At the ML-r2SCAN level, Ir12ScGd3Ba16O48 [I-4m2] shows a relative change in magnetic moment per unit volumetric strain, (dM/M)/(dV/V) of 0.16.

According to ML-r2SCAN, MnSc3Hf3Sb2 [P-62m] has a relative change in magnetic moment per unit volumetric strain, (dM/M)/(dV/V) of 1.55.

At the ML-r²SCAN+U level, V5Mg8O16 [I-4m2] shows a relative change in magnetic moment per unit volumetric strain, (dM/M)/(dV/V) of 0.18.

According to ML-r2SCAN, Rh4Mn3In [Pmmm] has a relative change in magnetic moment per unit volumetric strain, (dM/M)/(dV/V) of 0.47.

According to ML-r²SCAN+rVV10, NiBa2 [C2/m] has a relative change in magnetic moment per unit volumetric strain, (dM/M)/(dV/V) of -0.14.

At the ML-r²SCAN+U level, Ru4Co3KO12 [Im-3] shows a relative change in magnetic moment per unit volumetric strain, (dM/M)/(dV/V) of 0.63.

According to ML-r2SCAN, Fe3MoTi4 [P4/mmm] has a relative change in magnetic moment per unit volumetric strain, (dM/M)/(dV/V) of 8.85.

According to ML-r2SCAN, Mn4VTa3 [P4/mmm] has a relative change in magnetic moment per unit volumetric strain, (dM/M)/(dV/V) of 3.37.

According to ML-r2SCAN, Rh12Ag2Fe7Al2Zr [P4/mmm] has a relative change in magnetic moment per unit volumetric strain, (dM/M)/(dV/V) of 0.31.

At the ML-r2SCAN level, Sn2AuV [P-3] shows a relative change in magnetic moment per unit volumetric strain, (dM/M)/(dV/V) of 1.55.

At the ML-r2SCAN level, CuBaSi2C2O10 [P4/ncc] shows a relative change in magnetic moment per unit volumetric strain, (dM/M)/(dV/V) of 0.01.

According to ML-r2SCAN, Ni6CoZr7Hf3Ge [P4/mmm] has a relative change in magnetic moment per unit volumetric strain, (dM/M)/(dV/V) of 2.20.

According to ML-r2SCAN, RhPt5IrFe2 [C2] has a relative change in magnetic moment per unit volumetric strain, (dM/M)/(dV/V) of 0.53.

At the ML-r²SCAN+U level, V6Mg5O11 [C2/m] shows a relative change in magnetic moment per unit volumetric strain, (dM/M)/(dV/V) of 0.35.

At the ML-r²SCAN+U level, Ni2CuTi3P6O24 [R3] shows a relative change in magnetic moment per unit volumetric strain, (dM/M)/(dV/V) of 0.00.

At the ML-r2SCAN level, VZr2Al5 [I4/mmm] shows a relative change in magnetic moment per unit volumetric strain, (dM/M)/(dV/V) of 2.93.